These calculated values have been blurred a little, so none is exact

BN in F-43m, O on N's site next to interstitial H | approximate DFT-HSE06 | association energy ((O_N–H_i)[+2] formed from O_N[+1] + H_i[+1], positive if bound) -0.67 eV
monoclinic HfO2 in P21/c, Zr on Hf's site next to interstitial F | approximate DFT-HSE06 (remark: Zr_Hf–F_i can rearrange into a lower defect; F_i can rearrange into a lower defect) | association energy ((Zr_Hf–F_i)[-1] formed from Zr_Hf[0] + F_i[-1], positive if bound) 0.54 eV
α-quartz SiO2, diffusion of oxygen-site nitrogen via oxygen vacancies, +1 charge state | approximate DFT-HSE06 (remark: r2SCAN's barrier changed by -0.33 eV from the smaller supercell to the larger, so it may not be converged in the cell's size; In r2SCAN a form with the empty site further from the guest, or the host further rearranged, lies up to 1.1 eV below the lowest compact form; The r2SCAN search in 72 sites also met a path whose top is at only about 3.4 eV) | 3D migration barrier 3.71 eV
zinc-blende GaAs in F-43m, N on As's site next to Sn on Ga's site | approximate DFT-HSE06 | association energy ((N_As–Sn_Ga)[-1] formed from N_As[0] + Sn_Ga[+1] + 2 e⁻, positive if bound) 0.96 eV
hafnon (HfSiO4), yttrium–titanium defect pair (Y_Hf–Ti_Hf) | approximate DFT-HSE06 | trap level E_t − E_v (+1/0) 0.52 eV
2H-WS2 in P63/mmc, vacancy–chlorine defect pair (V_W–Cl_S) | approximate DFT-HSE06 (remark: v_W(-3) may not be converged) | association energy (Fermi level at the conduction band minimum, positive if bound) 2.14 eV
rock-salt MgO, Co_i diffusion, neutral, unpaired electrons: 1 | approximate DFT-r2SCAN | 3D migration barrier 0.11 eV
rutile SnO2 in P42/mnm, zinc–zinc defect pair (Zn_Sn–Zn_Sn) | approximate DFT-HSE06 (remark: Zn_Sn–Zn_Sn(-4) may not be converged) | association energy ((Zn_Sn–Zn_Sn)[-4] formed from Zn_Sn[-2] + Zn_Sn[-2], positive if bound) -1.7 eV
InGaZnO4 in P2/m, lithium–aluminum defect pair (Li_Zn–Al_Ga), long-range-ordered alloy | approximate DFT-HSE06 | association energy ((Al_Ga–Li_Zn)[+1] formed from Al_Ga[0] + Li_Zn[+1], positive if bound) -0.18 eV
monoclinic ZrO2, strontium–gallium defect pair (Sr_Zr–Ga_Zr) | approximate DFT-HSE06 (remark: the host may rearrange around Ga_Zr–Sr_Zr(0); the host may rearrange around Sr_Zr(0)) | association energy ((Ga_Zr–Sr_Zr)[0] formed from Ga_Zr[0] + Sr_Zr[0], positive if bound) 1.25 eV
ordered Hf0.5Zr0.5O2 in Pc, strontium–nitrogen defect pair (Sr_Hf–N_O), long-range-ordered alloy | approximate DFT-HSE06 | association energy ((N_O–Sr_Hf)[-3] formed from N_O[-1] + Sr_Hf[-2], positive if bound) -0.46 eV
zinc-blende CdTe in F-43m, Ga on Cd's site next to interstitial H | approximate DFT-HSE06 | association energy ((Ga_Cd–H_i)[0] formed from Ga_Cd[+1] + H_i[-1], positive if bound) 1.27 eV